Surrogate-model predictions

According to estimated HSE06, Ge at a site normally held by Cd adjacent to Nb at a site normally held by Cd in zinc-blende CdTe in F-43m has a pair binding energy (Ge_Cd(+2) + Nb_Cd(+1) → Ge_Cd–Nb_Cd(+3)) of -0.42 eV.
At the surrogate HSE06 level, the 1NN complex of interstitial Na with the W_Hf substitutional defect in monoclinic HfO2 shows a neutral complex dissociation energy of 1.14 eV.